A fitted model's guesses for known or invented materials (not first-principles results)

Ba$_2$GaSn$_4$ (Cmmm, #65); ML-r2SCAN; shear modulus 18.4 GPa
GdSi on 3C-SiC(110); ML-r2SCAN; interface energy 2.12 J/m²
La$_2$RuRh$_3$As$_4$ (P$\bar{4}$m2, #115); ML-r2SCAN; estimated band gap 0.00 eV
a-Ge–Si–Se–S (47 at.% Ge, 18 at.% Si, 27 at.% Se and 8 at.% S); an ML model of a learned potential; density 4.09 g/cm³
amorphous Ge56Mo26Ti18 oxide; ML-r2SCAN (remark: a learned potential made the glass); static dielectric constant 8.4
a-Ge–Te–Se (55 at.% Ge, 15 at.% Te and 30 at.% Se); ML-r²SCAN+rVV10 (remark: a learned potential made the glass); Young's modulus 34.4 GPa
Hf$_3$Si$_5$ (Fdd2, #43), (031) surface plane; ML-r2SCAN; surface energy 1.68 J/m2
ScHfTiB$_6$ (P$\bar{6}$m2, #187), (21$\bar{3}$1) surface plane; ML-RPBE; adsorption energy of N by RPBE -1.61 eV
PdPtSi$_2$ (P$\bar{6}$m2, #187); ML-r2SCAN; bulk modulus 183 GPa
Ca(NH$_2$)$_2$ (calcium amide) (P2$_1$/c, #14), neutral H vacancy ($\mathrm{V_{H}}$), H-rich growth conditions; ML-r2SCAN; defect formation energy 1.44 eV
Cs3Fe2Mo3P3Se5O32 (P21/c); ML-r²SCAN+U; shear modulus 20.2 GPa
Sc (scandium) (P6$_3$/mmc, #194), aluminum dissolved at low concentration; ML-r2SCAN; heat of solution from its element -1.02 eV